ML-r2SCAN+rVV10 with HSE06 band edges gives P63mc ZnO(10-10) on P-3m1 SrMg2N2(10-11) a valence offset (film less substrate) of -1.66 eV.